Machine-learning estimates, not calculations

Within ML-r2SCAN+rVV10, the PtCoO₂(0001) (R3̄m)/Sr₃Ti₂O₇(001) (I4/mmm) interface (remark: this method failed a lab check: work of separation) is found to have a separation work of 1.7 J m⁻².
Pnma HfSi(210) on Fm-3m RbCl(100) was studied in ML-r2SCAN+rVV10 (remark: this method failed a lab check: work of separation), where its separation work equals 0.4 J m⁻².
Within ML-r2SCAN+rVV10, the Ba₃P₁₄(010) (P2₁/c)/LiC(101) (Immm) interface is found to have a separation work of 0.3 J m⁻².
Within ML-r2SCAN+rVV10, the HoTl(110) (Pm3̄m)/B₆As(101̄1) (R3̄m) interface (remark: this method failed a lab check: work of separation) is found to have a separation work of 2.8 J m⁻².